Estimated by a model fitted to DFT

| Formula | Space group | Case | Functional | Remark | Result |
|---|---|---|---|---|---|
| carbon (C) | Fd-3m, cubic | Mg_C-Zn_C pair | ML-estimated DFT-HSE06 | shallow levels aren't counted | (0/1+) level relative to the valence band maximum 0.87 eV |
| wurtzite GaN | P63mc | S on N's site next to a vacancy of Ga | ML-predicted DFT-HSE06 | shallow levels aren't counted | (2-/1-) level relative to the valence band maximum 1.89 eV |
| bixbyite yttrium oxide | Ia-3, cubic | Cl hopping between interstitial positions, +1 charge state | estimated DFT-r2SCAN | - | migration barrier 1.67 eV |
| hexagonal boron nitride | - | Nb_B-Ta_B pair | estimated DFT-HSE06 | shallow levels aren't counted | (0/1+) level relative to the valence band maximum 3.18 eV |
| fluorite-type cobalt disilicide | Fm-3m, cubic | vacancy-assisted diffusion of substitutional La on Co sites | estimated DFT-r2SCAN | - | migration barrier 3.16 eV |
| 2H-molybdenum disulfide | - | Hf_Mo-Re_Mo pair | surrogate DFT-HSE06 | - | Eb (Hf_Mo¹⁻ + Re_Mo¹⁺ -> (Hf_Mo–Re_Mo)⁰, positive means attraction) 0.53 eV |
| zinc blende cadmium telluride | F-43m, cubic | Hf hopping between interstitial positions, +2 charge state | ML-DFT-HSE06 | - | migration barrier 1.2 eV |
| 3C-silicon carbide | F-43m, cubic | vacancy-assisted diffusion of substitutional Mo on C sites, +1 charge state | ML-predicted DFT-r2SCAN | - | migration barrier 5.3 eV |
| wurtzite aluminum nitride | - | Cd_Al-Li_i pair | ML-estimated DFT-HSE06 | - | Eb (Cd_Al¹⁻ + Li_i¹⁺ -> (Cd_Al–Li_i)⁰, positive means attraction) 0.82 eV |
| α-alumina | - | Li_Al-Zn_Al pair | estimated DFT-HSE06 | - | Eb (Fermi level in the middle of the gap, positive means attraction) -0.94 eV |
| GaP | F-43m | F migration by the interstitial mechanism, zinc-blende, charge +1 | ML-predicted DFT-r2SCAN | - | migration barrier 1.45 eV |
| monoclinic gallium oxide | - | F_i-Ga_i pair | estimated DFT-HSE06 | shallow levels aren't counted | (0/2+) level relative to the valence band maximum 4 eV |
| sinoite (disilicon dinitride oxide) | - | N_O-Co_i pair | ML-estimated DFT-HSE06 | shallow levels aren't counted | (1+/2+) level relative to the valence band maximum 0.42 eV |
| Y3Al5O12 | Ia-3d | Ru migration by the interstitial mechanism, garnet, charge +3 | ML-estimated DFT-r2SCAN | - | migration barrier 1.35 eV |
| rhombohedral lithium tantalate | R3c, rhombohedral | Fe hopping between interstitial positions, +3 charge state | ML-estimated DFT-HSE06 | - | migration barrier 2.05 eV |
| zinc blende Si0.5Ge0.5 | - | Sb_Si-Na_i pair, an ordered alloy | ML-estimated DFT-HSE06 | shallow levels aren't counted | (0/2+) level relative to the valence band maximum 0.91 eV |